{"compound": "Zr2PtSi", "space_group": "P21/m", "method": "ML-r2SCAN meta-GGA", "absorptive part of the interband relative permittivity at 1 eV": 30.2}
{"compound": "Sc2Ir2Ag3Au", "space_group": "P-4m2", "method": "ML-r2SCAN meta-GGA", "absorptive part of the interband relative permittivity at 1 eV": 44.9}